Compound, Space group, Functional, Result
Ca5YSnGe3Pt8, I4/m, ML-r²SCAN, rms Fermi velocity 5.02 ×10⁵ m/s
Cs2KEuF6, Fm-3m, ML-r2SCAN shifted to the HSE06 gap, Abbe number 118
YAl3C3, Pbca, ML-r2SCAN shifted to the HSE06 gap, refractive index at long wavelengths 3.17
Dy3AlO6, Cmc21, ML-r²SCAN, electron Frohlich coupling 2.13